# Approximate values from a learned model for known or invented materials (not simulated directly)

[ML-r²SCAN] Sr16Lu3BiTe10 (P-1): plasma frequency = 1.1 eV
[ML-r²SCAN] RbFeGe₃ (I4mm): plasma frequency = 2.8 eV
[ML-r²SCAN] ScTe2Ga4 (I4/mmm): plasma frequency = 4.6 eV
[ML-r²SCAN] Y₈Dy₄P₃S (R3̄m): plasma frequency = 1.7 eV
[ML-r²SCAN] Ti14AlZn3Co2Cu (Imm2): plasma frequency = 1.6 eV
[ML-r2SCAN, from the Fermi surface] CaY₂Zn₂Cu₂Ni₄ (I4/mmm): average plasma frequency = 3.8 eV
[ML-r²SCAN] SrLaTh₂Ni₁₀Ir (Amm2): plasma frequency = 2.3 eV
[ML-r²SCAN] Nb4GeSb (Pnma): plasma frequency = 2.9 eV
[ML-r²SCAN] Zr4Mn3Al (P4/mmm): plasma frequency = 3.1 eV
[ML-r²SCAN] Ti₂₀MnCo₁₅CuMo₃ (Pm3̄m): plasma frequency = 3.1 eV
[ML-r²SCAN] TcCo₂In₄ (P4/mmm): plasma frequency = 2.7 eV
[ML-r²SCAN] Sr₅(CN₂)₃ (Im3̄m): plasma frequency = 1.3 eV
[ML-r²SCAN] HfTa₁₁C₆ (P3̄m1): plasma frequency = 3.3 eV
[ML-r²SCAN] Ni₃ZnN (Pm3̄m): plasma energy ħω_p (r2SCAN) = 3.7 eV
[ML-r²SCAN] Mg₂Pt₂In (C2/c): plasma frequency = 4.2 eV
[ML-r²SCAN] Hf8Zr4Ga9 (P-3m1): plasma frequency = 2.1 eV
[ML-r²SCAN] Ni₄Pd₄Y₅ (I4/m): plasma frequency = 2.9 eV
[ML-r2SCAN+rVV10] plutonium monoantimonide (Pmmm): plasma frequency = 2.3 eV
[ML-r²SCAN] Zr19C16As4 (R-3m): plasma frequency = 2.8 eV
[ML-r²SCAN] Co₂Cu₆Pd₁₅Ru₅ (P1): plasma frequency = 2.9 eV
[ML-r²SCAN] ZrMnFe (Imma): plasma frequency = 3.4 eV
[ML-r²SCAN] Cs₂Au₂Sn (P4₂/mmc): plasma frequency = 1.8 eV
[ML-r²SCAN] DyCu2Al5 (Immm): plasma frequency = 4.8 eV
[ML-r²SCAN] Ti4IrIn (C2/m): plasma frequency = 2.9 eV